Surrogate-model predictions

Fm-3m Fe3Al(110) on I4/mcm Mo2B(001) was studied in ML-estimated r2SCAN+rVV10, where its interface separation energy equals 4.8 J/m².

a film of CsCl-type TiTc(100) on rutile-type IrO2(110) was studied in ML-estimated r2SCAN+rVV10, where its interface separation energy equals 6.1 J/m².

a film of tetragonal Ba2TiSi2O8(100) on ε-GaSe(0001) was studied in ML-estimated r2SCAN+rVV10, where its interface separation energy equals 0.3 J/m².

Within ML-estimated r2SCAN+rVV10, a film of tetragonal Pt2Si(100) on monoclinic Ta2O5(110) (remark: this method failed a lab check: work of separation) is found to have an interface separation energy of 1.1 J/m².